Estimates, from a fitted model

For each compound: ML-estimated enthalpy of formation from the elements [eV/at.]; ML-estimated tensile modulus [gigapascals]; ML-estimated bulk modulus [GPa]
Sr2MnP4O13, -2.82 85 65
Y-Ru compound YRu, -0.36 119 118
strontium lithium vanadium fluoride (Sr2Li3V3F22), -3.15 44.6 28.5
GdSc8Se3, -0.99 96 69
Nb3Pd, -0.18 210 206
SrH2F4, -2.83 43.6 40.4
potassium copper oxide (KCu2O4), -0.89 62 52
Cd0.4Be0.6S, -0.99 94 83
CoCl, -0.71 37.9 30.2
CaH6MoO7, -1.62 48.2 40.8
lanthanum barium oxide (LaBaO2), -3.09 115 93
Li3Er4Tl3S9, -1.72 69 48.0
Rb2DyGe4BrO10, -2.28 74 59
monoclinic Nb-Ru compound Nb5Ru (C2/m), -0.15 188 203
AsBi, -0.04 57 44.3
CuCo2Ge, -0.10 185 186